# A fitted model's guesses for real and hypothetical materials

compound; space group; theory; remark; result
BaCaCuSe₃; Cmcm; ML-r²SCAN+rVV10; -; Drude plasma energy ħΩ_p 1.73 eV
interface of Al₀.₀₆₂₅Ga₀.₉₃₇₅As₀.₂₅P₀.₇₅ with AlSb₀.₇₅As₀.₂₅, strained to GaAs (001); -; ML-HSE06 + SOC; this method failed a lab check; electron barrier from Al₀.₀₆₂₅Ga₀.₉₃₇₅As₀.₂₅P₀.₇₅ into AlAs₀.₂₅Sb₀.₇₅ -0.18 eV
interface of GaP₀.₃₁₂₅As₀.₆₈₇₅ with Ga₀.₅In₀.₅P, strained to GaAs₀.₈₇₅P₀.₁₂₅ (001); -; ML-HSE06 + SOC; this method failed a lab check; hole barrier from GaAs₀.₆₈₇₅P₀.₃₁₂₅ into In₀.₅Ga₀.₅P 0.35 eV
CdS0.8125Se0.1875/In0.125Al0.875Sb on Hg0.6875Zn0.3125Se(001); -; ML-HSE06 + SOC; this method failed a lab check; electron barrier from CdS₀.₈₁₂₅Se₀.₁₈₇₅ into In₀.₁₂₅Al₀.₈₇₅Sb 1.05 eV
Re(0001)/BaO(110) (rock salt structure) stack; -; ML-r²SCAN+rVV10 with HSE06 band edges; -; barrier height Φ_Bn 0.32 eV
SrCo3(V2O7)2; P21/c; ML-r²SCAN+U; -; hole effective mass m_h* 13.0 m₀
Lu3Sm13O24; Cc; ML-r2SCAN meta-GGA; -; modulus of rigidity 60 GPa
interface of ZnO with Ga₀.₆₈₇₅Al₀.₃₁₂₅N, strained to In₀.₃₇₅Al₀.₆₂₅N (0001); -; ML-HSE06 + SOC; this method failed a lab check; electron barrier from ZnO into Al₀.₃₁₂₅Ga₀.₆₈₇₅N 0.61 eV